Estimates for ideal, clean interfaces

Cu<sub>3</sub>Au(111) on top of PdCoO<sub>2</sub>(01−11) (delafossite structure) / ML-estimated r2SCAN+rVV10 (remark: this method has passed no lab check, and failed one on pairs that react) / ideal work of separation (W<sub>sep</sub>) 2.03 J m-2